ML estimates for known or invented materials (not simulated directly)

Q: What does an ML model of a dielectric-dependent hybrid + SOC give for the Sr0.5Ca0.5SnO3/Ba0.5Sr0.5Hf0.25Ti0.75O3 heterojunction grown on YIn0.75Lu0.25O3(001) (remark: this method failed a lab check)?
A: The ΔEc (Ba0.5Sr0.5Hf0.25Ti0.75O3 relative to Sr0.5Ca0.5SnO3) is -0.2 eV.

Q: What does ML-r2SCAN, quasi-harmonic to first order give for LaZrPt8B2 in #2?
A: The r2SCAN-calculated average linear thermal expansivity at room temperature is 9 ×10⁻⁶ K⁻¹.